crystal	symmetry	method	hydrostatic bulk modulus [GPa]
CuVZr<sub>2</sub>	P4/mmm	ML-r²SCAN	107
AgAu<sub>2</sub>GeMo<sub>4</sub>	I4/mmm	ML-r²SCAN+rVV10	185
Mg3Ga2TiO8	P21	ML-r²SCAN	170
nickel antimonate	P-31m	ML-r²SCAN	143